junction between AlP0.5625Sb0.4375 and Si0.96875Ge0.03125 grown on GaAs(110) by ML-HSE06 + SOC (remark: this method failed a lab check) -> hole barrier from the first layer into the second 0.03 eV
Sn/Si0.78125Ge0.21875 on Si(001) by ML-HSE06 + SOC (remark: this method failed a lab check) -> hole barrier from the first layer into the second 0.93 eV